Estimates for ideal, clean interfaces

tetragonal Sr4As2O (001) grown on rhombohedral AlF3 (01-12) was studied in estimated r2SCAN+rVV10, where its ideal work of separation equals 0.59 J/m².
the interface between Ag (001) and Sn-terminated orthorhombic perovskite-structured SrSnO3 (010) was studied in estimated r2SCAN+rVV10 (remark: this method failed a lab check: a work of adhesion's change between two substrates), where its ideal work of separation equals 1.24 J/m².
Within estimated r2SCAN+rVV10, cubic NiMnSb (110) grown on monoclinic AlWO4 (20-1) (remark: this method failed a lab check: work of separation) is found to have an ideal work of separation of 1.22 J/m².
Within estimated r2SCAN+rVV10, Heusler Co2MnSn (111) grown on cubic V3Sb (100) is found to have an ideal work of separation of 4.77 J/m².
cubic HoTe (100) grown on fcc Ag (100) was studied in estimated r2SCAN+rVV10, where its ideal work of separation equals 1.35 J/m².
Within estimated r2SCAN+rVV10, tetragonal VNi3 (112) grown on hexagonal WS2 (0001) (remark: this method failed a lab check: work of separation) is found to have an ideal work of separation of 1.1 J/m².
Within estimated r2SCAN+rVV10, the interface between Pt (111) and fluorite-structured SrF2 (111) (remark: this method failed a lab check: a work of adhesion's change between two substrates) is found to have an ideal work of separation of 0.58 J/m².
Within estimated r2SCAN+rVV10, Im-3m Nb(110) on P21/m PbTi3O7(100) (remark: this method failed a lab check: work of separation) is found to have an ideal work of separation of 1.99 J/m².